Estimates for ideal, clean interfaces

When an Al(001)/Pd$_2$Si(0001) stack is calculated with estimated r²SCAN+rVV10 (remark: this method has passed no lab check, and failed one on pairs that react), the work of separation (WoS) is 3.1 J/m².
When the WC(10$\bar{1}$0) [P$\bar{6}$m2]/Xe(100) [Fm$\bar{3}$m] interface is calculated with estimated r²SCAN+rVV10 (remark: this method failed a lab check: work of separation), the work of interfacial separation is 0.34 J/m².
When a Cd(0001)/NbC(001) stack is calculated with estimated r²SCAN+rVV10 (remark: this method has passed no lab check, and failed one on pairs that react), the work of separation (WoS) is 1.1 J/m².
We ran estimated r²SCAN+rVV10 on a K(110)/SrSnO$_3$(001) stack (remark: this method failed a lab check: a work of adhesion's change between two substrates) and found that its work of separation (WoS) is 1.4 J/m².
We ran estimated r²SCAN+rVV10 on Fm-3m Al(111) on Im-3m Mo(111) and found that its work of interfacial separation is 4.28 J/m².
We ran estimated r²SCAN+rVV10 on Pnma Nb2C(201) on Fm-3m ThN(111) and found that its work of interfacial separation is 3.34 J/m².
When the HgI$_2$(001) [P4$_2$/nmc]/BaZrO$_3$(110) [Pm$\bar{3}$m] interface is calculated with estimated r²SCAN+rVV10, the work of interfacial separation is 0.34 J/m².
When I4/mcm Fe2B(101) on P63/mmc LaSeF(10-10) is calculated with estimated r²SCAN+rVV10 (remark: this method failed a lab check: work of separation), the work of interfacial separation is 0.75 J/m².
We ran estimated r²SCAN+rVV10 on Pm-3m CoAl(110) on Pbam Y4C5(010) and found that its work of interfacial separation is 3 J/m².
When the Co$_2$Si(001) [Pnma]/MgI$_2$(0001) [P$\bar{3}$m1] interface is calculated with estimated r²SCAN+rVV10 (remark: this method failed a lab check: work of separation), the work of interfacial separation is 0.38 J/m².
We ran estimated r²SCAN+rVV10 on the LuIr$_2$(110) [Fd$\bar{3}$m]/Tm(10$\bar{1}$0) [P6$_3$/mmc] interface and found that its work of interfacial separation is 4.33 J/m².
We ran estimated r²SCAN+rVV10 on the CaMg$_2$As$_2$(0001) [P$\bar{3}$m1]/ZnS(0001)A [P6$_3$mc] interface and found that its work of interfacial separation is 0.46 J/m².
When the Pt(110) [Fm$\bar{3}$m]/SiO$_2$(100) [P4$_1$2$_1$2] interface is calculated with estimated r²SCAN+rVV10 (remark: this method failed a lab check: work of separation), the work of interfacial separation is 2.38 J/m².
We ran estimated r²SCAN+rVV10 on Ni(111) on LaB6(111) (calcium hexaboride structure) (remark: this method has passed no lab check, and failed one on pairs that react) and found that its work of separation (WoS) is 2.87 J/m².
We ran estimated r²SCAN+rVV10 on the Si(110) [Fd$\bar{3}$m]/Bi$_2$Al$_4$O$_9$(010) [Pbam] interface and found that its work of interfacial separation is 1.38 J/m².
When the TmTl(111) [Pm$\bar{3}$m]/CoGa$_3$(111) [P4$_2$/mnm] interface is calculated with estimated r²SCAN+rVV10, the work of interfacial separation is 2.52 J/m².
When the PdAs$_2$(100) [Pa$\bar{3}$]/Co(0001) [P6$_3$/mmc] interface is calculated with estimated r²SCAN+rVV10, the work of interfacial separation is 2.54 J/m².
We ran estimated r²SCAN+rVV10 on a V(110)/Al-terminated Ta$_2$AlC(0001) stack (remark: this method has passed no lab check, and failed one on pairs that react) and found that its work of separation (WoS) is 4.03 J/m².
We ran estimated r²SCAN+rVV10 on the ZrB$_2$(0001) [P6/mmm]/ScNi$_2$(111) [Fd$\bar{3}$m] interface and found that its work of interfacial separation is 5.08 J/m².
We ran estimated r²SCAN+rVV10 on a Ti(0001)/Nb$_2$C(0001) stack (remark: this method has passed no lab check, and failed one on pairs that react) and found that its work of separation (WoS) is 4.8 J/m².
We ran estimated r²SCAN+rVV10 on the Nb$_3$B$_4$(001) [Immm]/Cs$_2$P$_3$(001) [Fmmm] interface (remark: this method failed a lab check: work of separation) and found that its work of interfacial separation is 0.36 J/m².
We ran estimated r²SCAN+rVV10 on the HfGeO$_4$(001) [I4$_1$/a]/SnO$_2$(100) [P4$_2$/mnm] interface and found that its work of interfacial separation is 0.68 J/m².
When the Bi$_{12}$GeO$_{20}$(100) [I23]/BaSe$_3$(001) [P$\bar{4}$2$_1$m] interface is calculated with estimated r²SCAN+rVV10, the work of interfacial separation is 0.46 J/m².
When I4/mcm Co2B(101) on P4/mmm TiAl(101) is calculated with estimated r²SCAN+rVV10, the work of interfacial separation is 4.78 J/m².
We ran estimated r²SCAN+rVV10 on Pm-3m YbHg(110) on C2/m HgCdO2(010) (remark: this method failed a lab check: work of separation) and found that its work of interfacial separation is 2.57 J/m².
We ran estimated r²SCAN+rVV10 on the NbIr$_3$(111) [Pm$\bar{3}$m]/Ta$_2$GaC(0001) [P6$_3$/mmc] interface and found that its work of interfacial separation is 5.94 J/m².
We ran estimated r²SCAN+rVV10 on I4/mmm Mn3Ga(001) on R-3m NaInS2(10-14) (remark: this method failed a lab check: work of separation) and found that its work of interfacial separation is 1.85 J/m².
When the ZnAl$_2$O$_4$(110) [Fd$\bar{3}$m]/YScO$_3$(100) [Pnma] interface is calculated with estimated r²SCAN+rVV10, the work of interfacial separation is 2.98 J/m².
We ran estimated r²SCAN+rVV10 on the TmIn$_3$(110) [Pm$\bar{3}$m]/ZrC(100) [Fm$\bar{3}$m] interface and found that its work of interfacial separation is 1.86 J/m².
We ran estimated r²SCAN+rVV10 on a Ni(111)/Nb$_2$C(0001) stack (remark: this method has passed no lab check, and failed one on pairs that react) and found that its work of separation (WoS) is 5.29 J/m².
When a Rh(111)/WO$_2$(111) stack is calculated with estimated r²SCAN+rVV10 (remark: this method has passed no lab check, and failed one on pairs that react), the work of separation (WoS) is 2.53 J/m².
When the HfC(100) [Fm$\bar{3}$m]/TiAl$_3$(112) [I4/mmm] interface is calculated with estimated r²SCAN+rVV10, the work of interfacial separation is 2.38 J/m².